Surrogate-model predictions for known or invented materials (not first-principles results):

We ran ML-r²SCAN+rVV10 with HSE06 band edges on Fm-3m Cu(111) on Cmcm InVO4(010) (remark: this method failed a lab check) and found that its Schottky barrier to the conduction band is 1.40 eV.
When cubic Cs2GeF6 (111) covered by tetragonal CuAl2 (110) is calculated with ML-r²SCAN+rVV10 with HSE06 band edges (remark: this method failed a lab check), the Schottky barrier to the conduction band is 1.70 eV.
When orthorhombic Ba2ZnAs2 (010) covered by tetragonal WSi2 (001) is calculated with ML-r²SCAN+rVV10 with HSE06 band edges (remark: this method failed a lab check), the Schottky barrier to the conduction band is 0.40 eV.
We ran ML-r²SCAN+rVV10 with HSE06 band edges on cubic AgBr (100) covered by tetragonal Ti5Si4 (001) (remark: this method failed a lab check) and found that its Schottky barrier to the conduction band is 0.50 eV.
We ran ML-r²SCAN+rVV10 with HSE06 band edges on rhombohedral RbSmSe2 (0001) covered by cubic ScPd3 (100) (remark: this method failed a lab check; 4f levels left out) and found that its Schottky barrier to the conduction band is 2.51 eV.
When cubic SiC2N4 (100) covered by hexagonal AuSn (10-10) is calculated with ML-r²SCAN+rVV10 with HSE06 band edges (remark: this method failed a lab check), the Schottky barrier to the conduction band is 3.41 eV.
We ran ML-r²SCAN+rVV10 with HSE06 band edges on Ga4SiO8 (20-1) [C2/m] covered by cubic TiN (100) (remark: this method failed a lab check) and found that its Schottky barrier to the conduction band is 0.20 eV.
We ran ML-r²SCAN+rVV10 with HSE06 band edges on P4/nmm ZrS(001) on R3m MoS2(0001) (remark: this method failed a lab check) and found that its Schottky barrier to the conduction band is 0.27 eV.
We ran ML-r²SCAN+rVV10 with HSE06 band edges on hexagonal Si3N4 (10-10) covered by tetragonal MoO2 (100) (remark: this method failed a lab check) and found that its Schottky barrier to the conduction band is 4.27 eV.
When Fd-3m LiZn(100) on 4H SiC(11-20) is calculated with ML-r²SCAN+rVV10 with HSE06 band edges (remark: this method failed a lab check), the Schottky barrier to the conduction band is 1.78 eV.
When Pa-3 PdAs2(110) on Pmc21 AlGaN2(100) [wurtzite (11-20)] is calculated with ML-r²SCAN+rVV10 with HSE06 band edges (remark: this method failed a lab check), the Schottky barrier to the conduction band is 2.00 eV.
When orthorhombic Ag3AsS4 (010) covered by cubic ZrMo2 (100) is calculated with ML-r²SCAN+rVV10 with HSE06 band edges (remark: this method failed a lab check), the Schottky barrier to the conduction band is 0.72 eV.
When cubic MgAl2O4 (100) covered by orthorhombic TiSi (001) is calculated with ML-r²SCAN+rVV10 with HSE06 band edges (remark: this method failed a lab check), the Schottky barrier to the conduction band is 2.81 eV.
We ran ML-r²SCAN+rVV10 with HSE06 band edges on cubic MgS (100) covered by tetragonal BaNb4O6 (001) (remark: this method failed a lab check) and found that its Schottky barrier to the conduction band is 1.78 eV.
When orthorhombic FeP2 (010) covered by hexagonal Dy (10-10) is calculated with ML-r²SCAN+rVV10 with HSE06 band edges (remark: this method failed a lab check; 4f levels left out), the Schottky barrier to the conduction band is 0.39 eV.
When cubic CaO (100) covered by hexagonal Ho (10-10) is calculated with ML-r²SCAN+rVV10 with HSE06 band edges (remark: this method failed a lab check; 4f levels left out), the Schottky barrier to the conduction band is 0.76 eV.